{"compound": "AgYSe2", "space_group": "I-42d", "system": "at 300 K", "method": "ML-r2SCAN meta-GGA", "isotopically pure lattice thermal conductivity [W m-1 K-1]": 0.6}
{"compound": "InAs/In0.4375Ga0.5625As0.3125Sb0.6875 on GaAs(001)", "method": "ML-HSE06 + SOC", "remark": "this method failed a lab check", "CBO (second layer relative to the first layer) [eV]": 0.5}
{"compound": "amorphous (SiO2)0.446(Al2O3)0.196(La2O3)0.155(MgO)0.203", "method": "ML-r2SCAN meta-GGA", "remark": "a learned potential made the glass", "static dielectric constant ε0": 11}
{"compound": "tetragonal ordered Ta0.75Nb0.25O5As", "space_group": "P4", "system": "V_O (q = 0), in the oxygen-rich limit", "method": "ML-r2SCAN meta-GGA", "energy of formation [eV]": 2.2}
{"compound": "LaZn4 on InGaP2(001)", "method": "ML-r2SCAN meta-GGA", "interfacial energy [J m-2]": -0.5}
{"compound": "NbBr2 homobilayer", "method": "ML-r²SCAN+rVV10", "remark": "this method failed a lab check", "separation work [J m-2]": 0.23}
{"compound": "CuAu(101)–B-type pentoxide-type Ta2O5(111) interface", "method": "ML-r²SCAN+rVV10 with HSE06 band edges", "φBn [eV]": 1.2}
{"compound": "MnNb2Zn3Fe15H2O31", "space_group": "P-1", "method": "ML-HSE06 hybrid DFT", "high-frequency dielectric constant": 4.9}
{"compound": "monoclinic BiMnSiO5", "space_group": "C2/c", "system": "V_Mn (q = 0), in the manganese-rich limit", "method": "ML-r2SCAN meta-GGA", "energy of formation [eV]": 7.0}
{"compound": "monoclinic TlPH2Se2", "space_group": "C2/m", "system": "H/Tl site exchange, charge: 0", "method": "ML-r²SCAN+rVV10", "energy cost of swapping two nearby atoms [eV]": 1.4}
{"compound": "Zr3Au/AlGaN2(0001) stack", "method": "ML-r²SCAN with HSE06 band edges", "remark": "this method failed a lab check", "φBn [eV]": 1.1}
{"compound": "amorphous B38Bi33Si29 oxide", "method": "ML-r²SCAN+rVV10", "remark": "a learned potential made the glass", "E_form [eV/atom]": -2.3}
{"compound": "CrZn3", "space_group": "Pm-3m", "method": "ML-r2SCAN meta-GGA", "direction-averaged coefficient of linear thermal expansion (CLTE) at 300 K [×10⁻⁶ K⁻¹]": 18}
{"compound": "(113)-oriented monoclinic BaCu3SbO5 surface", "space_group": "P2/m", "method": "ML-r2SCAN meta-GGA", "ionization potential [eV]": 4.3}
{"compound": "(010)-oriented orthorhombic Mg2TiBe4S8 surface", "space_group": "C222_1", "method": "ML-r²SCAN+rVV10", "ionization potential [eV]": 6.4}
{"compound": "Cd2Fe3O8", "space_group": "P2/c", "method": "ML-r²SCAN+U", "estimated E_gap [eV]": 0.6}
{"compound": "Rh(111) on CeO2(111) (fluorite structure)", "method": "ML-r²SCAN+rVV10", "remark": "this method failed a lab check", "work of interfacial separation per unit area [J m-2]": 1.8}
{"compound": "(112)-oriented tetragonal Ni3PdAs4 surface", "space_group": "P4mm", "method": "ML-r2SCAN meta-GGA", "electron work function [eV]": 4.9}
{"compound": "Pt(111)–TiAl-terminated antiperovskite-type Ti3AlC(001) interface", "method": "ML-r²SCAN+rVV10", "remark": "this method failed a lab check", "work of interfacial separation per unit area [J m-2]": 5.0}
{"compound": "Fd-3m NdMg2(111) on a R-3m CaCN2(11-20) substrate", "method": "ML-r²SCAN+rVV10 with HSE06 band edges", "remark": "this method failed a lab check; 4f levels left out", "φBn [eV]": 1.5}
{"compound": "rhombohedral Fe15Si2BTe5", "space_group": "R-3m", "method": "ML-r2SCAN meta-GGA", "bulk modulus K [GPa]": 55}
{"compound": "lanthanum in rhodium at 850 K", "method": "ML-r2SCAN meta-GGA", "GB segregation free energy [eV]": -1.8}
{"compound": "rhombohedral Ba7Bi(ScO3)6", "space_group": "R-3", "method": "ML-r²SCAN and HSE06", "high-frequency dielectric constant": 4.2}
{"compound": "orthorhombic Tm2Ir3Ga9", "space_group": "Cmcm", "method": "ML-r2SCAN meta-GGA", "ħω_p [eV]": 3.2}
{"compound": "monoclinic (O2)PF6", "space_group": "C2/m", "method": "ML-r²SCAN+rVV10", "estimated E_gap [eV]": 1.2}
{"compound": "P6_3/mcm Hf5Al3N(0001)/P6_3/mmc Mg(0001)", "method": "ML-r²SCAN+rVV10", "remark": "this method failed a lab check", "interface separation energy [J m-2]": 2.2}
{"compound": "amorphous (TiO2)0.449(Ta2O5)0.205(ZrO2)0.269(Y2O3)0.077", "method": "ML-r²SCAN+rVV10", "remark": "a learned potential made the glass", "modulus of elasticity [GPa]": 114}
{"compound": "Cs2Zn3Te2S2", "space_group": "Ima2", "system": "P on S's site", "method": "an ML model of the study of a defect (r²SCAN, against HSE06's band edges)", "remark": "further charges may be stable", "defect formation enthalpy at mid-gap EF under the growth conditions most favourable to the defect [eV]": 0.4}
{"compound": "As(01-12)/1L-GeSe contact", "method": "ML-r²SCAN+rVV10", "unrelaxed W_sep [J m-2]": 0.4}
{"compound": "tetragonal Na2Sc2Bi2O", "space_group": "I4/mmm", "method": "ML-r2SCAN meta-GGA", "ħω_p [eV]": 1.1}
{"compound": "tetragonal ZrNb2Sb4Pd4", "space_group": "I-42m", "method": "ML-r2SCAN meta-GGA", "G-modulus [GPa]": 43}
{"compound": "HTT La2NiO4", "method": "ML-PBEsol+U", "remark": "without LO-TO splitting", "ω_max(Γ) [cm-1]": 656}